Approximate values from a learned model (not first-principles results):

ML-r2SCAN+rVV10 run on (01-15)-oriented SiNF surface in No. 160 finished: γ_surf = 1.44 J/m²
ML-DFT-r2SCAN run on Hf7ZrTa7TiBe7Si9 in No. 134 finished: estimated Eg = 0.00 eV
ML-DFT-r2SCAN run on SmHfZr4GeNbO16 in No. 17, temperature: 300 finished: direction-averaged phonon thermal conductivity of the isotopically pure crystal at 300 K from the Boltzmann transport equation with r2SCAN = 1.50 W/(m·K)
ML-HSE06 with spin–orbit coupling run on AlxGa1−xN (x = 0.6875)–In0.1875Al0.375Ga0.4375N heterointerface grown on GaN(10−10) (remark: this method failed a lab check) finished: valence band offset ΔEv (positive if lower in the second layer) = -0.30 eV
ML-DFT-r2SCAN run on largely disordered Zn3W–a-HfO2 interface, with 4.5 interfacial O atoms per nm² (remark: a learned potential made the glass) finished: W_sep (unrelaxed) = 2.73 J/m²
ML-r2SCAN with HSE06 band edges run on LiC2O2 in C2/m, I on O's site, in the growth that favours it most (remark: further charges may be stable) finished: ΔHf (EF = E_VBM + Eg/2) = 2.77 eV
ML-DFT-r2SCAN run on Rh3Ta–a-SiO2 interface (remark: a learned potential made the glass; this method failed a lab check) finished: effective work function = 4.40 eV
ML-DFT-r2SCAN run on amorphous Nb62La17W14Ti7 oxide (remark: a learned potential made the glass) finished: DC dielectric constant = 19.9
ML-HSE06 with spin–orbit coupling run on Si0.625Ge0.3125Sn0.0625–Si1−xGex (x = 0.25) heterointerface grown on Si0.75Ge0.25(001) (remark: this method failed a lab check) finished: valence band offset ΔEv (positive if lower in the second layer) = 0.28 eV
ML-DFT-r2SCAN run on Rh3Ga2S2 in No. 166, Ga_Rh–Rh_Ga double antisite, charge: 0 finished: antisite pair formation energy (nearby sites) = 2.42 eV
ML-r2SCAN with hybrid band edges run on a-B0.9Ti0.1O1.13N0.28/GaAs interface (remark: a learned potential made the glass; this method failed a lab check) finished: ΔEc (barrier for electrons) = 2.55 eV
ML-DFT-r2SCAN run on YPSiO5 in No. 61 finished: electron band mass = 2.52 m_e
ML-r2SCAN+rVV10 run on CuAu(101) bonded to HfO2(−111) (baddeleyite structure) (remark: this method failed a lab check) finished: separation work = 0.91 J/m²
ML-DFT-r2SCAN run on TmWIr2 in No. 63 finished: B0 = 224 GPa
ML-DFT-r2SCAN run on a-SiO2/a-HfO2 interface with Sn–Te oxide interlayer (cation ratio 50:50) (remark: a learned potential made the glass; this method failed a lab check; the HfO2 is largely crystalline) finished: threshold voltage shift = -0.415 V
ML-DFT-r2SCAN run on SrMgSn2Ge in I4mm finished: B0 = 43.9 GPa
ML-r2SCAN+rVV10 with HSE06 band edges run on hexagonal MoSe2(0001)/monoclinic SrNb2O6(011) heterojunction finished: valence band offset ΔEv (positive if lower in the substrate) = 1.46 eV
ML-DFT-r2SCAN run on amorphous Co83B9Zr8 (remark: a learned potential made the glass) finished: mass per unit volume = 8.41 g/cm³
ML-DFT-r2SCAN run on Ca2Rh3Bi2 in C2/m finished: ωp = 3.03 eV
ML-DFT-r2SCAN run on CaZr(BO3)2 in No. 143, calculated at 300 K finished: κL (isotopically pure) = 5.8 W/(m·K)
ML-DFT-r2SCAN run on Ba8InGe8S3 in No. 12 finished: estimated Eg = 0.00 eV
ML-DFT-r2SCAN run on W in Im-3m, dilute Ge solute finished: enthalpy of solution from the pure element = 1.20 eV
ML-DFT-HSE06 run on cubic KSbF6 finished: estimated Eg = 7.74 eV
ML-r2SCAN and HSE06 run on Y3FeO7 in No. 61 finished: ε_inf = 5.77
ML-DFT-r2SCAN run on (01-18)-oriented BaLa2O4 surface in No. 166 finished: VBM depth below vacuum = 4.05 eV
ML-r2SCAN+rVV10 with HSE06 band edges run on BaS2 in No. 15, H_i (remark: further charges may be stable) finished: acceptor level (-/0) above Ev = 1.51 eV
ML-DFT-r2SCAN run on Ca2GaGe2 in P4/mbm finished: intraband plasma energy at the r2SCAN level = 3.81 eV
ML-r2SCAN+rVV10 with HSE06 band edges run on 1L-MoSe2 on an AuIn2(111) electrode (remark: this method failed a lab check) finished: Schottky barrier to the conduction band = 0.61 eV
ML-r2SCAN+rVV10 run on Ba2Bi2O2S3 in No. 12 finished: estimated Eg = 1.90 eV
ML-r2SCAN+rVV10 with HSE06 band edges run on RuAl(110) bonded to YOF(0001) (rhombohedral oxyfluoride structure) finished: Schottky barrier to the conduction band = 3.03 eV
ML-r2SCAN+rVV10 run on (001)-oriented Ba8Mg7CdAs16 surface in No. 139 finished: work function Φ = 3.29 eV
ML-DFT-HSE06 run on SrZn(SO4)2 in R-3, (01-12) surface, from the bulk band edges finished: VBM depth below vacuum = 9.15 eV